{"formula": "cubic Rb2NaYF6", "sg": "#225", "xc": "ML-r2SCAN+U", "lattice vibrational free energy at 1000 K [meV per atom]": -402}
{"formula": "tetragonal ZnAs2O4", "sg": "#135", "xc": "ML-r²SCAN", "lattice vibrational free energy at 1000 K [meV per atom]": -250}
{"formula": "orthorhombic Sc2AlAs3O12", "sg": "#47", "xc": "ML-r²SCAN", "lattice vibrational free energy at 1000 K [meV per atom]": -171}
{"formula": "orthorhombic Li2V2Si5O13", "sg": "#40", "xc": "ML-r²SCAN", "lattice vibrational free energy at 1000 K [meV per atom]": -133}
{"formula": "NaSmS2", "sg": "R-3m", "xc": "ML-r²SCAN", "lattice vibrational free energy at 1000 K [meV per atom]": -383}
{"formula": "tetragonal Mn2Zn3Cu2Bi6O19", "sg": "#88", "xc": "ML-r²SCAN", "lattice vibrational free energy at 1000 K [meV per atom]": -276}
{"formula": "orthorhombic CsAlH4", "xc": "ML-r²SCAN", "lattice vibrational free energy at 1000 K [meV per atom]": -161}
{"formula": "La2YPt", "sg": "Pnma", "xc": "ML-r²SCAN", "lattice vibrational free energy at 1000 K [meV per atom]": -569}
{"formula": "hexagonal ScGa2", "sg": "#194", "xc": "ML-r²SCAN", "lattice vibrational free energy at 1000 K [meV per atom]": -386}
{"formula": "monoclinic Ni2CrAsO6", "sg": "#11", "xc": "ML-r2SCAN+U", "lattice vibrational free energy at 1000 K [meV per atom]": -171}
{"formula": "SrGa4Sb2O12", "sg": "I4/m", "xc": "ML-r²SCAN", "lattice vibrational free energy at 1000 K [meV per atom]": -197}
{"formula": "tetragonal FePdSe3S", "sg": "#95", "xc": "ML-r2SCAN+rVV10", "lattice vibrational free energy at 1000 K [meV per atom]": -384}